Learned estimates of DFT results for known or invented materials (not first-principles results)

1. AgGa3As2Se2 (space group Fmm2): ML-HSE06+D3 formation energy -0.42 eV per atom
2. tetragonal Fe2AgNaS4 (space group I-4): ML-DFT-r2SCAN formation energy -0.64 eV per atom
3. rhombohedral BiCrMgCs2Se5 (space group R-3m): ML-r2SCAN+rVV10 formation energy -1.11 eV per atom
4. rhombohedral Cu2BiRhZr4 (space group R-3m): ML-DFT-r2SCAN formation energy -0.33 eV per atom
5. KTa(PO4)2 (space group Pmn21): ML-DFT-r2SCAN formation energy -2.69 eV per atom
6. Zr4C2P (space group Fmm2): ML-DFT-r2SCAN formation energy -1.07 eV per atom
7. tetragonal ordered Ba0.4Ca0.6GeN2 (space group I-4m2): ML-DFT-HSE06 formation energy -0.58 eV per atom
8. Sc2Co3Ge4 (space group Pm): ML-DFT-r2SCAN formation energy -0.47 eV per atom
9. tetragonal AlCo5Sc2B2 (space group P4/mbm): ML-DFT-r2SCAN formation energy -0.48 eV per atom
10. monoclinic SiLu2O6Te (space group P2_1/c): ML-DFT-r2SCAN formation energy -2.95 eV per atom
11. rhombohedral YAgS2 (space group R-3m): ML-DFT-r2SCAN formation energy -1.54 eV per atom
12. YHg (space group Pm-3m): ML-DFT-r2SCAN formation energy -0.59 eV per atom
13. tetragonal NdW (space group P-4m2): ML-DFT-r2SCAN formation energy 0.21 eV per atom
14. rhombohedral Mg7Ge9O24 (space group R3): ML-DFT-r2SCAN formation energy -2.18 eV per atom
15. In5Ge2 (space group Pnma): ML-DFT-r2SCAN formation energy 0.05 eV per atom
16. rhombohedral Au17Ag3Cu2Ba2 (space group R-3m): ML-DFT-r2SCAN formation energy -0.25 eV per atom
17. orthorhombic As2Cr2O11 (space group F222): ML-r2SCAN+rVV10 formation energy -1.43 eV per atom
18. tetragonal Au4Ag5Pt (space group P4/mmm): ML-DFT-r2SCAN formation energy -0.05 eV per atom
19. Rb2CaPuO6 (space group Fm-3m): ML-DFT-r2SCAN formation energy -2.37 eV per atom
20. orthorhombic Ga4YN5 (space group Pmn2_1): ML-DFT-r2SCAN formation energy -0.81 eV per atom
21. tetragonal InMg2La3 (space group P4/mmm): ML-DFT-r2SCAN formation energy -0.29 eV per atom
22. tetragonal aluminium monoxide (space group P4_2/m): ML-DFT-r2SCAN formation energy -2.58 eV per atom
23. LiCo4Cu7 (space group Pbam): ML-DFT-r2SCAN formation energy 0.07 eV per atom
24. triclinic C13H8Br2AsNO (space group P-1): ML-r2SCAN+rVV10 formation energy -0.03 eV per atom